Estimates, from a fitted model

# ML-estimated formation enthalpy [eV/atom]; ML-estimated Debye temperature [K]; ML-estimated shear modulus [GPa]; ML-estimated room-temperature thermal conductivity [W m⁻¹ K⁻¹]; ML-estimated melting temperature [K]
Cd(ScO2)2: -3.2 490 61 7.2 2269
MgSBr3: -1.1 160 9.6 1.5 579
sodium gallium sulfide (NaGaS6): -0.58 240 11.3 1.4 637
Tl3Ag5Sb2Se10: -0.19 140 11.4 0.32 756
HZnN: -0.26 400 31.1 11 979
MoNi2 intermetallic: -0.08 460 100 41 1738
NaAlS2: -1.5 320 15.2 3.2 1269
LaMn5 intermetallic: -0.08 290 40.6 2.9 1327
sodium platinum fluoride (Na2PtF6): -2.3 270 17.1 1.8 835
samarium oxide (SmO2) [Fm-3m, #225]: -3.2 420 70 5.8 2443
B4Ho5: -0.47 290 42.6 11 1639
Ce3K8Mg3Sn18 intermetallic: -0.42 180 14.9 1.1 954
iron phosphide (Fe12P5): -0.42 460 79 4.4 1389
BiBr4 [I41/amd]: -0.62 110 6.0 0.47 477
barium iridium oxide (Ba3IrO6): -2.3 260 32.5 1.8 1818
Mo3.1Pt0.9 intermetallic: -0.11 360 102 16 2184
SrYb2Ge4O12: -2.7 420 52 3.1 1864
Rb2CsErCl6: -2.5 160 8.5 0.75 1108
CuPt2 intermetallic [I4/mmm, #139]: -0.06 290 74 65 1564
potassium lutetium fluoride (KLuF4): -4.0 300 25.2 3.0 1287
Ca0.97Fe0.03O: -3.2 640 77 12 2646
lithium manganese nitride (Li0.06Mn5.94N5.4): -0.42 610 108 23 1662
GaIr3 [Pmmn]: -0.22 270 102 14 1755
Mo2N3: -0.33 630 156 33 1938